Estimates for ideal, clean interfaces

estimated r2SCAN+rVV10 run on V(110) on MgB-ended MgB2(10−14) (aluminium diboride structure) (remark: this method has passed no lab check, and failed one on pairs that react) finished: interface separation energy = 3.82 J/m²
estimated r2SCAN+rVV10 run on zinc selenide (110) with a rhodium(111) overlayer (remark: this method failed a lab check: work of separation) finished: work of separation per unit area = 1.69 J/m²